Estimates, from a fitted model

Columns: ML-estimated thermal conductivity [W/(m K)]; ML-estimated polycrystalline shear modulus [GPa]; ML-estimated formation energy [eV/atom]; ML-estimated bulk modulus [GPa]; ML-estimated linear thermal expansion coefficient [10⁻⁶/K]
MgSiN2Yb0.01Ho0.01O0.03 [Pna21]: 17.8 107 -1.4 180 4.2
Ca3.2Lu0.8Bi3: 1.23 24.2 -1.0 40.9 16
Ga5Sm3S12: 1.52 30.2 -1.5 63 11
Ho2VMn: 3.33 24.7 -0.01 59 12
Na3CaBr5: 1.02 10.2 -2.0 19.7 36
SnZrO: 20.3 53 -2.0 112 12
CdSe3Zr: 1.20 20.8 -1.2 49.2 11
Mg3CNCl7: 1.29 9.8 -1.5 20.9 26
In0.75Al0.25N [P63mc]: 25.0 70 -0.45 148 4.7
CsBS2: 1.42 5.9 -1.0 13.7 27
CsNaO: 1.18 12.3 -1.3 29.3 29
Hg2MgAs2: 1.18 19.1 -0.19 54 19
Mg0.75Cd0.25Bi4S7: 0.75 21.6 -0.49 49.6 14
La4GeSe4: 1.16 30.9 -2.0 61 11
MgZnSi2As4: 7.9 35.8 -0.31 71 5.6
TiCuNd2O6 [P21/c]: 2.24 72 -3.1 152 10